Note: every value here is a machine-learned estimate of the named method's result; none was calculated or measured. Some random noise has been added.

System: a layer of Sb(0001) on a substrate of Nb-ended aluminium diboride-type NbB2(0001) with 2.8 atoms/nm² of Cl sandwiched between them (remark: not checked against measurements); functional: ML-estimated r2SCAN; relaxed interfacial work of separation: about 1.0 J/m2.
The work of separation for the interface between TiN(001) and fluorite-type ThO2(110) containing O at a dose of 1.2e15 cm^-2 (remark: not checked against measurements), according to ML-estimated r2SCAN, is 0.10 J/m2.
For the Ag(111)/rutile-type TiO2(110) junction incorporating 9.6 Mg atoms per square nanometre (remark: not checked against measurements), the work of separation (relaxed separated slabs minus the joined interface, per unit area, with the impurity on its preferred side) expected from ML-estimated r2SCAN is about 1.97 J/m².
As for a film of Bi(0001) on Ta-ended Ta2AlC(0001) (211 MAX structure) with 4.1e14 atoms/cm² of N at the interface (remark: not checked against measurements), the interfacial work of separation with ML-estimated r2SCAN comes out at about 1.0 J/m2.
With exchange and correlation described by ML-estimated r2SCAN+rVV10, the interfacial work of separation (both surfaces relaxed, impurity retained by the one that binds it more strongly) for RuAl(110) deposited over a sheet density of 5.3e14 O atoms per cm² on Hf-ended SrHfO3(101) (orthorhombic perovskite structure) (remark: this method failed a lab check: a work of adhesion's change between two substrates) is 1.36 J/m².
Our ML-estimated r2SCAN+rVV10 estimate of the work of separation for Ir(111) on wurtzite-type ZnO(10-10) with Cl at a dose of 5.0e14 cm^-2 between them (remark: this method failed a lab check: a work of adhesion's change between two substrates) is 0.5 J/m².
For the Cu(111)-on-Al-ended 211 MAX-type Nb2AlC(0001) interface carrying 9.4e14 H atoms per square centimetre (remark: not checked against measurements), ML-estimated r2SCAN gives the interfacial work of separation as about 2.0 J/m².
Based on ML-estimated r2SCAN+rVV10, the relaxed work of separation for the interface between Ag(001) and ζ-Fe2N-type W2C(111) containing O at an areal density of 4.1 nm^-2 (remark: this method has passed no lab check, and failed one on pairs that react) is estimated at about 1.34 J/m2.
ML-estimated r2SCAN+rVV10 relaxed separation energy per unit area for Co(0001)/PtCoO2(01-12) (delafossite structure) with Al impurities at 5.8e14 cm⁻² between film and substrate (remark: this method has passed no lab check, and failed one on pairs that react): about 2.0 J/m².
The ML-estimated r2SCAN+rVV10 functional places the impurity-modified work of separation for the Fe(110)-on-Pt-ended PtCoO2(0001) (delafossite structure) interface carrying 8.8e14 S atoms per square centimetre (remark: this method has passed no lab check, and failed one on pairs that react) at 3.0 J/m2.
According to ML-estimated r2SCAN, the relaxed work of separation (impurity left on the energetically preferred surface) for the Sb(0001)/Ni2Si(100) (Co2Si structure) boundary decorated with H at a coverage of 1.75 ML (remark: not checked against measurements) equals 0.5 J/m².
Estimated relaxed adhesion energy (work per area to split the interface, minimized over which surface keeps the impurity) for Sb(0001)/MoO2(010) (tugarinovite structure) with S at 14.0 atoms per nm² between film and substrate (remark: this method has passed no lab check, and failed one on pairs that react) (ML-estimated r2SCAN+rVV10): 0.4 J/m².
The ML-estimated r2SCAN+rVV10 data give the relaxed work of separation (impurity left on the energetically preferred surface) for Cd(0001) on B-ended CuAl2-type Ta2B(001) with 2.0e14 atoms/cm² of F trapped beneath the film (remark: this method has passed no lab check, and failed one on pairs that react) as 1.3 J/m².
Applied to a layer of Ru(0001) on a substrate of B-ended NbB2(0001) (aluminium diboride structure) with F at 0.33 monolayer coverage sandwiched between them (remark: this method has passed no lab check, and failed one on pairs that react), ML-estimated r2SCAN+rVV10 gives the relaxed film-substrate work of separation as 1.5 J/m².
Going by ML-estimated r2SCAN+rVV10, the relaxed interfacial work of separation for the Cd(0001)-on-rock salt-type HfC(001) interface carrying C at 6.5 atoms per nm² (remark: this method has passed no lab check, and failed one on pairs that react) should be 1.5 J/m².
